# Machine-learning estimates (not calculations)

ML-r2SCAN meta-GGA gives intermetallic Pd2InSn in Pmmn, orthorhombic a visible light transmission (VLT) through a 10 nm film of 35 %.
ML-r2SCAN meta-GGA predicts that As5 N1 Sc6 in C2/m, monoclinic has a visible light transmission (VLT) through a 10 nm film of 33 %.
ML-r2SCAN meta-GGA predicts that the praseodymium rhodium arsenide PrRh4As12 in I4/mmm, tetragonal has a visible light transmission (VLT) through a 10 nm film of 19 %.
ML-r2SCAN meta-GGA predicts that Ag6 As8 Ba3 Fe3 Sb4 Sn6 in P-4m2, tetragonal has a visible light transmission (VLT) through a 10 nm film of 25 %.
ML-r2SCAN meta-GGA gives intermetallic InPtRu2 in Cmcm, orthorhombic a visible light transmission (VLT) through a 10 nm film of 14 %.
ML-r2SCAN meta-GGA gives intermetallic HfPdCo2 in Pmc21, orthorhombic a visible light transmission (VLT) through a 10 nm film of 16 %.
ML-r2SCAN meta-GGA predicts that the tantalum titanium antimonide TaTiSb4 in Cm, monoclinic has a visible light transmission (VLT) through a 10 nm film of 17 %.
ML-r2SCAN meta-GGA predicts that intermetallic HfCu3In in P21/m, monoclinic has a visible light transmission (VLT) through a 10 nm film of 24 %.
ML-r2SCAN meta-GGA gives VCo6Ga in Cmcm a visible light transmission (VLT) through a 10 nm film of 15 %.
ML-r2SCAN meta-GGA predicts that Cu4Al5 in I4/mmm has a visible light transmission (VLT) through a 10 nm film of 12 %.
ML-r2SCAN meta-GGA predicts that MgPt2Cd in Cmcm has a visible light transmission (VLT) through a 10 nm film of 29 %.
ML-r2SCAN meta-GGA predicts that Ba1 Cu12 Ge2 Pt3 Zn2 in Pmmn, orthorhombic has a visible light transmission (VLT) through a 10 nm film of 27 %.
ML-r2SCAN meta-GGA predicts that Ni3Pd in Pm-3m has a visible light transmission (VLT) through a 10 nm film of 20 %.
ML-r2SCAN meta-GGA predicts that intermetallic CaLa2Sn9 in P4/mmm, tetragonal has a visible light transmission (VLT) through a 10 nm film of 19 %.
ML-r2SCAN meta-GGA gives the indium thorium germanide InTh3Ge2 in P63/mmc, hexagonal a visible light transmission (VLT) through a 10 nm film of 24 %.
ML-r2SCAN meta-GGA predicts that WRh9Ga2 in P4/mmm has a visible light transmission (VLT) through a 10 nm film of 10 %.